Surrogate-model predictions for real and hypothetical materials.

crystal  functional  remark  mass density [g/cc]
a-Bi19.4Sr15.1La8.6O57  ML-r²SCAN+rVV10  a learned potential made the glass  6.49
amorphous W48Pb35Ni17  ML-r2SCAN  a learned potential made the glass  13.28
NiAlB metallic glass (atomic ratio Ni:Al:B = 62:30:8)  ML-r2SCAN  a learned potential made the glass  6.79
amorphous Fe63B19W11Zr7  ML-r2SCAN  a learned potential made the glass  8.98
a-Al18Nb8.6Hf5.9Ta2.1O65.5  ML-r²SCAN+rVV10  a learned potential made the glass  5.21
a-Ti26.3Zr5.1Ga2.4O66.3  ML-r²SCAN+rVV10  a learned potential made the glass  4.26
a-Zr18.6Mg14.6Hf6.3O52.6N7.9  ML-r²SCAN+rVV10  a learned potential made the glass  5.57
a-InGeS (atomic ratio In:Ge:S = 12:3:85)  ML-r²SCAN+rVV10  a learned potential made the glass  2.71
a-Ba27.3Al18.2O54.5  ML-r²SCAN+rVV10  a learned potential made the glass  4.76
a-AsSbTe (atomic ratio As:Sb:Te = 19:29:52)  ML-r²SCAN+rVV10  a learned potential made the glass  5.73
a-In29.9Mg7.8Si3.3O59.1  ML-r²SCAN+rVV10  a learned potential made the glass  6.01
amorphous Ti60La36W4  ML-r2SCAN  a learned potential made the glass  5.92
a-Si16.3Hf14.2B3.4O66.1  ML-r²SCAN+rVV10  a learned potential made the glass  4.99
amorphous Nb59La41 oxide  ML-r²SCAN+rVV10  a learned potential made the glass  5.33
a-La19.9Ta14.4O65.8  ML-r²SCAN+rVV10  a learned potential made the glass  7.12
CoYB metallic glass (atomic ratio Co:Y:B = 69:22:9)  ML-r2SCAN  a learned potential made the glass  6.98
a-Sn18.2In14.5Ga3.6O63.6  ML-r²SCAN+rVV10  a learned potential made the glass  6.62
a-AsSe (atomic ratio As:Se = 4:96)  ML-r²SCAN+rVV10  a learned potential made the glass  4.19
a-GaGeSbTe (atomic ratio Ga:Ge:Sb:Te = 25:12:29:34)  ML-r²SCAN+rVV10  a learned potential made the glass  5.64
non-crystalline Si0.75B0.22Bi0.03O0.63N0.83  ML-r²SCAN+rVV10  a learned potential made the glass  2.79
a-Si22.2Hf13O53.8N11  ML-r²SCAN+rVV10  a learned potential made the glass  4.98
amorphous Ag16Zn23Si10S51  ML-r²SCAN+rVV10  a learned potential made the glass  4.22
amorphous Si54In28Nb18 oxide  ML-r²SCAN+rVV10  a learned potential made the glass  3.81
a-Ti30.8Y3O66.2  ML-r²SCAN+rVV10  a learned potential made the glass  4.08